Output of a DFT surrogate for known or invented materials

formula; symmetry; system; functional; remark; result
CaCsAsS3; #14; 300 K; ML-r²SCAN+rVV10; -; isotopically pure lattice thermal conductivity 0.80 W/(m K)
TiTe2 (0001) (P-3m1) on top of Na4OI2 (001) (I4/mmm); -; -; ML-r²SCAN+rVV10 with HSE06 band edges; this method failed a lab check; electron barrier 2.98 eV
Fm-3m TiN(100) on Fm-3m BaSe(100); -; -; ML-r²SCAN+rVV10; this method failed a lab check; work of separation 0.56 J/m²
amorphous Hf68Al25Si7 oxide; -; -; ML-r²SCAN with HSE06's shift; "a learned potential made the glass; this method failed a lab check"; predicted Tauc gap 5.66 eV
Sb (0001)/1L-BiOCl junction; -; -; ML-r²SCAN+rVV10 with HSE06 band edges; this method failed a lab check; electron barrier -0.04 eV
V4Be6BaO17; #166; -; ML-DFT (r2SCAN); -; static dielectric constant 9.7
RhSn on N-terminated diamond(001); -; -; ML-r²SCAN with HSE06 band edges; this method failed a lab check; electron barrier 3.37 eV
SiVTe3 (0001) surface; #148; -; ML-r²SCAN+U; -; surface energy 0.07 J/m²
Gd2IrO6; P2/c; -; ML-r²SCAN0; -; formation energy -2.49 eV per atom
amorphous Hf0.65Zr0.35O1.455N0.364; -; -; ML-r²SCAN+rVV10; a learned potential made the glass; formation energy -3.27 eV/atom
GePt5Si; #123; platinum interstitial migration, path: the easiest; ML-r²SCAN on a learned potential's paths; -; migration barrier 1.06 eV
Rb3B6O10Br (11-22) surface; #144; -; ML-DFT (r2SCAN); -; ionization potential 5.31 eV
MnBi (10-10) (P6_3/mmc) on top of KHoS2 (0001) (R-3m); -; -; ML-r²SCAN+rVV10 with HSE06 band edges; "this method failed a lab check; 4f levels left out"; electron barrier 2.97 eV
Ni2GeCO6; P41212; -; ML-r²SCAN+U; -; electronic permittivity 3.90
film of MgRh on O-terminated diamond (110); -; -; ML-r²SCAN with HSE06 band edges; this method failed a lab check; electron barrier 3.76 eV
Mn6Mg25Hf20Se4; #2; -; ML-DFT (r2SCAN); -; predicted band gap 0.00 eV